According to ML-r2SCAN, Sr4HfN4 in P-1 (at a temperature of 300 K) has a lattice thermal conductivity without isotope scattering of 3.04 W m-1 K-1.
At the ML-r2SCAN+rVV10 level, Cu2ZnN8 in P2_1/c (temperature: 300) shows a lattice contribution to the thermal conductivity at 300 K (directional average, single isotope per element, r2SCAN + BTE) of 1.29 W m-1 K-1.